Provenance: each value below was estimated by a machine-learned model emulating the named method, and none was calculated or measured. Some random noise has been added.

For a single Mo interstitial at the junction of Gd5Si3 (relaxed from COD 1533596) and Ge(111) (remark: an idealized interface), ML-predicted r2SCAN gives the segregation energy per atom (most stable interface position minus a position inside the semiconductor) as -5.2 eV.
With the ML-predicted HSE06 functional, the defect-defect binding energy for one Sb atom in place of a host Al atom directly beside Cl at a site normally held by N in wurtzite AlN (remark: all defects neutral) works out to 0.8 eV.
Next is a substitutional In atom at the buried interface of NiGa-covered SiGe(110) (remark: an idealized interface), where ML-predicted r2SCAN puts the dopant segregation energy (positive if the dopant prefers the semiconductor interior to every interface site) at about -0.8 eV.
For a system consisting of Cu at a site normally held by La with the Si_O substitutional defect as its nearest neighbour in La2O3, the ML-predicted HSE06 pair binding energy (neutral charge states, negative if unbound) is 3.66 eV.
For the Hf_i defect as a nearest neighbour of the Mn interstitial in WS2 (P63/mmc), the ML-predicted HSE06 binding energy (cost of moving the two defects far apart, all species neutral) is 0.90 eV.
The best-site segregation energy (interface minus semiconductor interior) that ML-predicted r2SCAN assigns to an interface between RhO2 and Si(110) containing a single Sb atom replacing Si (remark: an idealized interface) is -1.63 eV.
According to ML-predicted r2SCAN, the relaxed separation work (lower of the values for leaving the impurity on the film or on the substrate) for a film of Au(001) on AlF3(01-12) (rhombohedral trifluoride structure) with B at a dose of 5.0e14 cm^-2 at the interface (remark: not checked against measurements) equals 0.1 J/m2.
For an interstitial Zn atom and interstitial N in adjacent positions in the SiGe, ordered as zinc blende (the real alloy is random) lattice, the binding energy (cost of moving the two defects far apart, all species neutral) at the ML-predicted HSE06 level of theory is about 1.8 eV.
This section concerns the Ag(001)/ζ-Fe2N-type Mo2C(111) junction incorporating B at 4.1 atoms per nm² (remark: this method has passed no lab check, and failed one on pairs that react), whose work of separation (relaxed separated slabs minus the joined interface, per unit area, with the impurity on its preferred side) in ML-predicted r2SCAN+rVV10 is 2.32 J/m2.
